All values below are estimates from a machine-learned model of what the named method would give, not calculations or measurements. Some random noise has been added.

For reference, the estimated HSE06 binding energy (positive if they attract) (between neutral defects) for a S(Si)-Zn(i) pair in elemental silicon-I is 1.6 eV.
At the estimated HSE06 level, the pairing energy for neutral pair from neutral constituents (> 0 is attractive) for W replacing Si next to Ni replacing Ge in zinc-blende GeSi (No. 216, ordered alloy structure) is about 0.9 eV.
With exchange and correlation described by estimated HSE06, the pair binding energy for neutral pair from neutral constituents (positive means attraction) for Al on Ge's site next to C on Ge's site in diamond-cubic Ge (Fd-3m) is 0.20 eV.
For the binding energy of the complex (neutral pair from neutral constituents, positive if bound) of Na on Ge's site next to interstitial S in diamond-cubic Ge (Fd-3m), estimated HSE06 yields 1.8 eV.
For a cluster of two Sb substituted next to a vacancy in diamond cubic Si (Fd-3m) with one Pt atom in an interstitial position attached, estimated HSE06 gives the incremental binding energy (separate cluster and interstitial minus the combined complex, all neutral) as 3.6 eV.
Density functional theory with estimated HSE06 puts the full dissociation energy (cost of separating the cluster into a vacancy and individual dopants, all neutral) for the BiMgV complex in elemental silicon at 4.3 eV.
We consider an Au(Si)-Pd(Si) pair in zinc-blende Si0.5Ge0.5 (F-43m, compositionally ordered alloy), for which the estimated HSE06 binding energy E_b (neutral pair from neutral constituents, energy released on pairing) is 0.1 eV.
Next is interstitial Fe next to interstitial vanadium in zinc-blende SiGe (F-43m, an ordered alloy), where estimated HSE06 puts the binding energy (positive if they attract) (between neutral defects) at about 1.10 eV.
The estimated HSE06 stepwise interstitial binding energy for a dopant-vacancy complex of composition S4V in diamond-cubic germanium (Fd$\bar{3}$m) with an extra H atom between lattice sites attached (remark: all defects neutral) is 1.6 eV.
Using estimated HSE06, we find that the pairing energy (neutral pair from neutral constituents, isolated defects minus complex) for Mg on Si's site next to interstitial Pd in diamond cubic Si (Fd-3m) is 2.0 eV.
The estimated HSE06 value of the total neutral-cluster binding energy for a vacancy decorated with two Te and two S on adjacent substitutional sites in diamond-cubic Ge (Fd-3m) is about 8.66 eV.
Estimated HSE06 interstitial trapping energy for the complex formed when an interstitial Zr atom joins a vacant site bordered by four Ge in substitutional positions in diamond cubic silicon (No. 227) (remark: all defects neutral): 3.24 eV.
Checked the estimated HSE06 interstitial-to-cluster binding energy for a vacancy decorated with two Ga on adjacent substitutional sites in diamond cubic Si after capturing the Nb_i defect (remark: all defects neutral) and got about 2.4 eV.
Checked the estimated HSE06 association energy for neutral pair from neutral constituents (energy cost of separating the pair) for a substitutional Ru atom complexed with a Pt interstitial in Si-I and got 1.5 eV.
With exchange and correlation described by estimated HSE06, the binding energy (positive if they attract) (between neutral defects) for a nearest-neighbor Ca_Si–Mn_i pair in zinc-blende SiGe (an ordered alloy) is 1.96 eV.
